Estimated by a model fitted to DFT

cubic YB6(110) on tetragonal InGaP2(112) [zincblende (110)] by ML-r²SCAN+rVV10 (remark: this method failed a lab check: work of separation) → work of separation 1.89 J/m²
R-3c LaCuO3(01-12) on Pm-3m NdCd(110) by ML-r²SCAN+rVV10 → work of separation 5.52 J/m²
cubic Na2O(110) on cubic LiF(100) by ML-r²SCAN+rVV10 → work of separation 0.57 J/m²
Fm-3m CdO(100) on I-42d AgAlSe2(110) by ML-r²SCAN+rVV10 → work of separation 1.02 J/m²
Fm-3m Al(110) on P4/mbm Nb3B2(110) by ML-r²SCAN+rVV10 → work of separation 3.82 J/m²
Pm-3m PdCu3(110) on R-3m Sb(0001) by ML-r²SCAN+rVV10 → work of separation 1.85 J/m²
P-3m1 Ag2F(10-10) on Pn-3m SiC2N4(100) by ML-r²SCAN+rVV10 (remark: this method failed a lab check: work of separation) → work of separation 0.98 J/m²
P6/mmm TaB2(10-12) on Fm-3m LiF(100) by ML-r²SCAN+rVV10 (remark: this method failed a lab check: work of separation) → work of separation 0.93 J/m²
orthorhombic perovskite-structured LaScO3(001) with a Ru(0001) overlayer by ML-r²SCAN+rVV10 (remark: this method failed a lab check: a work of adhesion's change between two substrates) → work of separation 1.76 J/m²
hexagonal SrAgP(0001) on tetragonal CaWO4(112) by ML-r²SCAN+rVV10 → work of separation 0.97 J/m²
hexagonal Ti(10-10) on tetragonal Hf3Si2(111) by ML-r²SCAN+rVV10 → work of separation 4.19 J/m²
orthorhombic Ag2SiO3(001) on tetragonal BAsO4(100) by ML-r²SCAN+rVV10 → work of separation 1.57 J/m²
Fm-3m Al(111) on R-3m NaN3(11-20) by ML-r²SCAN+rVV10 (remark: this method failed a lab check: work of separation) → work of separation 0.38 J/m²
hexagonal TaGe2(0001) on hexagonal Cr2AlC(0001) by ML-r²SCAN+rVV10 → work of separation 5.2 J/m²
P63/mmc Tc(0001) on P6/mmm YGa2(0001) by ML-r²SCAN+rVV10 → work of separation 3.28 J/m²
orthorhombic TiB(101) on cubic BaSnO3(100) by ML-r²SCAN+rVV10 (remark: this method failed a lab check: work of separation) → work of separation 3.63 J/m²
rhombohedral Ni3S2(10-11) on cubic LaPd3(110) by ML-r²SCAN+rVV10 → work of separation 2.14 J/m²
tetragonal YSi2(001) on hexagonal Lu(0001) by ML-r²SCAN+rVV10 → work of separation 3.03 J/m²
P6/mmm TaB2(10-11) on P63/mmc Be(10-11) by ML-r²SCAN+rVV10 → work of separation 3.09 J/m²
cubic Cu(100) on rhombohedral NaNO3(10-14) by ML-r²SCAN+rVV10 (remark: this method failed a lab check: work of separation) → work of separation 0.56 J/m²
P63/mmc PtSn(10-10) on P63/mmc Hf2S(10-10) by ML-r²SCAN+rVV10 → work of separation 1.82 J/m²
cubic NdCd(100) on cubic Co2MnSi(211) by ML-r²SCAN+rVV10 → work of separation 3.46 J/m²
cubic Cs2SnCl6(111) on rhombohedral Sb2Te2Se(0001) by ML-r²SCAN+rVV10 → work of separation 0.23 J/m²
rock salt-structured TiC(110) with a Pd(001) overlayer by ML-r²SCAN+rVV10 (remark: this method has passed no lab check, and failed one on pairs that react) → work of separation 4.34 J/m²